These notes report only estimates from a machine-learned model of what the named methods would give, not calculations or measurements. Some random noise has been added.

This section concerns an interface holding 8.0e14 S atoms per square centimetre between Ga(010) and WSi-ended W5Si3-type W5Si3(110) (remark: this method has passed no lab check, and failed one on pairs that react), whose work of adhesion (energy per area to part the interface into relaxed surfaces, leaving the impurity where the energy is lower) in ML-r2SCAN+rVV10 is 1.0 J/m2.
For an overlayer of Ta(110) on B-type pentoxide-type Nb2O5(111) with Cl at an areal density of 6.9 nm^-2 at the buried interface (remark: this method failed a lab check: a work of adhesion's change between two substrates), we find the ML-r2SCAN+rVV10 relaxed interfacial work of separation to be 0.4 J/m2.
For the Mo(110)/Hf-ended SrHfO3(101) (orthorhombic perovskite structure) interface with H at 13.6 atoms per nm² (remark: this method failed a lab check: a work of adhesion's change between two substrates), the relaxed separation energy per unit area at the ML-r2SCAN+rVV10 level of theory is 0.5 J/m².
The ML-r2SCAN+rVV10 functional places the relaxed work of separation (cost per unit area of detaching the film, with the impurity on the more favourable face) for W(110)/bixbyite-type Sc2O3(110) with 8.8e14 S atoms per square centimetre between film and substrate (remark: this method failed a lab check: a work of adhesion's change between two substrates) at 0.7 J/m².
Density functional theory with ML-r2SCAN+rVV10 puts the work of separation after relaxation for rock salt-type HfC(001) covered first with B at a coverage of 0.89 ML and then with Y(0001) (remark: this method has passed no lab check, and failed one on pairs that react) at about 3.1 J/m².
ML-r2SCAN+rVV10 | an interface holding 3.6 atoms of Zr per square nanometre between NiAl(110) and Sc-ended aluminium diboride-type ScB2(11-21) (remark: this method has passed no lab check, and failed one on pairs that react) | relaxed separation work | 3.21 J/m²
For a system consisting of an overlayer of Ru(0001) on Ti-ended tetragonal perovskite-type PbTiO3(100) with 1.3e15 atoms/cm² of Mn at the buried interface (remark: this method failed a lab check: a work of adhesion's change between two substrates), the ML-r2SCAN+rVV10 relaxed film-substrate work of separation is about 2.89 J/m2.
Question: For SrF2(111) (fluorite structure) covered first with 2.3 atoms/nm² of S and then with Fe(110) (remark: not checked against measurements), what is the work of separation after relaxation in ML-r2SCAN? Answer: 0.1 J/m2.
Note that the ML-r2SCAN relaxed film-substrate work of separation for Pd(111) bonded to In2O3(11-20) (corundum structure) with an amount of N equivalent to 0.43 ML in between (remark: not checked against measurements) is about 0.7 J/m2.
[ML-r2SCAN] The relaxed separation work for the Ta(110)/fluorite-type SrF2(111) interface with Cl at a dose of 8.7e14 cm^-2 (remark: not checked against measurements) is 0.2 J/m2.
Note on a layer of Al3Sc(111) on a substrate of rhombohedral oxyfluoride-type YOF(0001) with Cl impurities at 4.6e14 cm⁻² sandwiched between them (remark: this method failed a lab check: a work of adhesion's change between two substrates): relaxed work of separation (impurity left on the energetically preferred surface) with ML-r2SCAN+rVV10 is 0.4 J/m².
The film-substrate work of separation (including relaxation, with the impurity remaining on the surface where it is more stable) that ML-r2SCAN+rVV10 assigns to the interface between Sb(0001) and Si-ended W5Si3(110) (W5Si3 structure) containing 12.0 atoms of O per square nanometre (remark: this method has passed no lab check, and failed one on pairs that react) is 0.3 J/m2.
With the ML-r2SCAN functional, the work of separation after relaxation for Rh(111) on cubic perovskite-type KTaO3(110) with 5.9e14 F atoms per square centimetre trapped beneath the film (remark: not checked against measurements) works out to 1.7 J/m².
Density functional theory with ML-r2SCAN puts the relaxed work of separation (impurity left on the energetically preferred surface) for Ag(111)/Sr2TiO4(001) (K2NiF4 structure) with 0.17 ML of Cl between film and substrate (remark: not checked against measurements) at about 0.2 J/m².
For the work of separation after relaxation for CuZn(110) deposited over an amount of B equivalent to 0.79 ML on ζ-Fe2N-type Mo2C(111) (remark: not checked against measurements), the ML-r2SCAN value is 2.27 J/m².
Checked the ML-r2SCAN+rVV10 relaxed separation work (lower of the values for leaving the impurity on the film or on the substrate) for Ru(0001) on TaB(111) (CrB structure) with S at a dose of 1.1e15 cm^-2 where the two meet (remark: this method has passed no lab check, and failed one on pairs that react) and got 2.1 J/m².
The ML-r2SCAN result for the interfacial work of separation (both surfaces relaxed, impurity retained by the one that binds it more strongly) of Ga(010) on ZrO2(110) (polar orthorhombic hafnia structure) with a sheet density of 9.0e14 O atoms per cm² trapped beneath the film (remark: not checked against measurements) is about 2.0 J/m2.
